Machine-learning estimates, not calculations

1. LiPd(0001) on an AlB2-type YSi2(10-10) substrate: ML-predicted r2SCAN+rVV10 work of separation 2.7 J/m2
2. TmOI(001) on an AlGaAs2(100) [zincblende (110)] substrate: ML-predicted r2SCAN+rVV10 work of separation 0.28 J/m2
3. NbIr3(111) on a Sr(0001) substrate: ML-predicted r2SCAN+rVV10 work of separation 2.57 J/m2
4. Fm-3m Ag(100) on P63mc MgTe(10-10): ML-predicted r2SCAN+rVV10 (remark: this method failed a lab check: work of separation) work of separation 0.87 J/m2